{"formula": "(001)-oriented Ni40SrBa3As24 surface", "sg": "P-1", "xc": "ML-BEEF-vdW, on RPBE's structures", "adsorption energy of O by BEEF-vdW [eV]": 0.0}
{"formula": "P63/mmc CrSb(0001) on Pmn21 Cu2CdSiS4(010)", "xc": "ML-r2SCAN+rVV10", "remark": "this method failed a lab check", "work of separation [J/m²]": 1.5}
{"formula": "amorphous C53H29Zr18 at 2.788 g/cm³", "xc": "ML-r2SCAN+rVV10", "remark": "a learned potential made the glass", "formation energy [eV/atom]": 0.1}
{"formula": "Y(0001) on Y2SiO5(001) (X2 oxyorthosilicate structure)", "xc": "ML-r2SCAN+rVV10 with HSE06 band edges", "electron barrier [eV]": 1.8}